Surrogate-model predictions

compound & theory & interface separation energy [J m-2] \\
\hline
Ir$_3$Si$_4$(100) [Pnma] deposited on NiGe(101) [Pnma] & estimated r2SCAN+rVV10 & 3.02 \\